Machine-learning estimates, not calculations

According to ML-estimated r²SCAN+rVV10, monoclinic MoO2(010) deposited on cubic BaMoO3(110) has an interfacial work of separation of 1.69 J/m^2.